{"compound": "SrGdCuSe3", "space_group": "Pnma, orthorhombic", "method": "ML-r2SCAN+rVV10 shifted to the HSE06 gap", "onset of direct absorption at 10 per μm [eV]": 3.2}
{"compound": "Na3CuF6", "space_group": "P2_1/c, monoclinic", "method": "ML-r2SCAN+U shifted to the HSE06 gap", "onset of direct absorption at 10 per μm [eV]": 4.6}
{"compound": "K3YP2S8", "space_group": "P21/c", "method": "ML-r2SCAN+rVV10 shifted to the HSE06 gap", "onset of direct absorption at 10 per μm [eV]": 4.3}
{"compound": "Mg14ZnNiO16", "space_group": "P2_1/c, monoclinic", "method": "ML-r2SCAN+U shifted to the HSE06 gap", "onset of direct absorption at 10 per μm [eV]": 6.2}
{"compound": "RuMo2S4", "space_group": "Imma, orthorhombic", "method": "ML-r2SCAN+U shifted to the HSE06 gap", "onset of direct absorption at 10 per μm [eV]": 1.5}
{"compound": "K2PtBr4", "space_group": "I4/mmm", "method": "ML-r2SCAN+rVV10 shifted to the HSE06 gap", "onset of direct absorption at 10 per μm [eV]": 4.5}
{"compound": "BiNiO2F", "space_group": "Imma, orthorhombic", "method": "ML-r2SCAN+rVV10 shifted to the HSE06 gap", "onset of direct absorption at 10 per μm [eV]": 4.3}
{"compound": "Na(H2)(SH)", "space_group": "Pmc21", "method": "ML-r2SCAN+rVV10 shifted to the HSE06 gap", "onset of direct absorption at 10 per μm [eV]": 5.4}
{"compound": "Hg20H14O2", "space_group": "P-1", "method": "ML-r2SCAN+rVV10 shifted to the HSE06 gap", "onset of direct absorption at 10 per μm [eV]": 2.0}
{"compound": "Rb2Li2TiNb2S10", "space_group": "P-3m1, trigonal", "method": "ML-r2SCAN+rVV10 shifted to the HSE06 gap", "onset of direct absorption at 10 per μm [eV]": 2.2}
{"compound": "BaCuHgF6", "space_group": "P312, trigonal", "method": "ML-r2SCAN shifted to the HSE06 gap", "onset of direct absorption at 10 per μm [eV]": 6.8}
{"compound": "Tl2Cr3S12", "space_group": "Pbcn, orthorhombic", "method": "ML-r2SCAN shifted to the HSE06 gap", "onset of direct absorption at 10 per μm [eV]": 2.1}
{"compound": "Cs4CdSb2Cl12", "space_group": "R-3m, rhombohedral", "method": "ML-r2SCAN+rVV10 shifted to the HSE06 gap", "onset of direct absorption at 10 per μm [eV]": 3.7}
{"compound": "RaHo2CoO5", "space_group": "Pnma", "method": "ML-r2SCAN+U shifted to the HSE06 gap", "onset of direct absorption at 10 per μm [eV]": 5.2}
{"compound": "Ge2SnBr6", "space_group": "C2/m, monoclinic", "method": "ML-r2SCAN+rVV10 shifted to the HSE06 gap", "onset of direct absorption at 10 per μm [eV]": 3.5}
{"compound": "Ba2MgBiSb", "space_group": "Cmc21", "method": "ML-r2SCAN shifted to the HSE06 gap+SOC", "onset of direct absorption at 10 per μm [eV]": 1.9}
{"compound": "Be3B2O3N2", "space_group": "R3m", "method": "ML-r2SCAN shifted to the HSE06 gap", "onset of direct absorption at 10 per μm [eV]": 8.3}
{"compound": "Al(OH)3", "space_group": "R-3", "method": "ML-r2SCAN shifted to the HSE06 gap", "onset of direct absorption at 10 per μm [eV]": 8.9}
{"compound": "Hf2FePtSn2", "space_group": "I-42d, tetragonal", "method": "ML-r2SCAN shifted to the HSE06 gap", "onset of direct absorption at 10 per μm [eV]": 2.0}
{"compound": "Li4Ga3Si3O12H", "space_group": "P-43n, cubic", "method": "ML-r2SCAN shifted to the HSE06 gap", "onset of direct absorption at 10 per μm [eV]": 7.2}
{"compound": "CsFe3WCl24", "space_group": "Pmm2, orthorhombic", "method": "ML-r2SCAN+U+rVV10 shifted to the HSE06 gap", "onset of direct absorption at 10 per μm [eV]": 2.0}
{"compound": "C9H18ClN", "space_group": "P21", "method": "ML-r2SCAN+rVV10 shifted to the HSE06 gap", "onset of direct absorption at 10 per μm [eV]": 7.2}
{"compound": "Cs2BaH4", "space_group": "I-42d", "method": "ML-r2SCAN shifted to the HSE06 gap", "onset of direct absorption at 10 per μm [eV]": 4.1}
{"compound": "Ag4Ge7S16", "space_group": "R3m, rhombohedral", "method": "ML-r2SCAN shifted to the HSE06 gap", "onset of direct absorption at 10 per μm [eV]": 2.6}
{"compound": "LuBi7Ti16O44", "space_group": "P1, triclinic", "method": "ML-r2SCAN shifted to the HSE06 gap", "onset of direct absorption at 10 per μm [eV]": 4.5}
{"compound": "V3O6(AsO4)", "space_group": "P-4, tetragonal", "method": "ML-r2SCAN+U shifted to the HSE06 gap", "onset of direct absorption at 10 per μm [eV]": 3.6}
{"compound": "CuNiSn2O6", "space_group": "C2/c", "method": "ML-r2SCAN+U shifted to the HSE06 gap", "onset of direct absorption at 10 per μm [eV]": 3.7}
{"compound": "ZnMgF4", "space_group": "P4/nmm, tetragonal", "method": "ML-r2SCAN+rVV10 shifted to the HSE06 gap", "onset of direct absorption at 10 per μm [eV]": 8.9}
{"compound": "HgMoO3F2", "space_group": "P2_1/m, monoclinic", "method": "ML-r2SCAN shifted to the HSE06 gap", "onset of direct absorption at 10 per μm [eV]": 4.9}
{"compound": "Rb3Ga6O10Cl", "space_group": "R3m, rhombohedral", "method": "ML-r2SCAN shifted to the HSE06 gap", "onset of direct absorption at 10 per μm [eV]": 5.8}
{"compound": "Ba2TaN3", "space_group": "Cmce, orthorhombic", "method": "ML-r2SCAN shifted to the HSE06 gap", "onset of direct absorption at 10 per μm [eV]": 3.5}
{"compound": "ZnKO4", "space_group": "Pnc2, orthorhombic", "method": "ML-r2SCAN shifted to the HSE06 gap", "onset of direct absorption at 10 per μm [eV]": 3.3}